Machine-learning estimates, not calculations

| Crystal | Method | Remark | Work of separation [J m-2] |
|---|---|---|---|
| Nb(110) deposited on BaTe₃(100) | ML-r2SCAN+rVV10 | this method failed a lab check: work of separation | 2.76 |
| cubic TaN(100) deposited on YPO₄(110) | ML-r2SCAN+rVV10 | this method failed a lab check: work of separation | 1.06 |
| IrO₂(100) deposited on KAuO₂(011) | ML-r2SCAN+rVV10 | this method failed a lab check: work of separation | 1.36 |
| LaGa₂(0001) deposited on Rh₂P(111) | ML-r2SCAN+rVV10 | - | 2.68 |
| Pb(001)–zircon-structured ScPO₄(100) interface | ML-r2SCAN+rVV10 | this method failed a lab check: a work of adhesion's change between two substrates | 0.37 |
| Ti₂N(111) deposited on Li(110) | ML-r2SCAN+rVV10 | - | 1.89 |
| P6/mmm SrAg5(0001) on Fm-3m K2PdCl6(111) | ML-r2SCAN+rVV10 | this method failed a lab check: work of separation | 1.53 |
| TiSi₂(001) [Fddd] deposited on SrGa₄(101) | ML-r2SCAN+rVV10 | - | 2 |
| LaOCl(001) deposited on TlBiS₂(0001) | ML-r2SCAN+rVV10 | - | 0.22 |
| TiTc(100) deposited on Pt₂Ge₃(100) | ML-r2SCAN+rVV10 | - | 4.93 |
| Pm-3m MgPd(100) on P-3m1 MgI2(0001) | ML-r2SCAN+rVV10 | this method failed a lab check: work of separation | 0.62 |
| tetragonal MoO₂(101) deposited on LiTl(111) | ML-r2SCAN+rVV10 | - | 1.78 |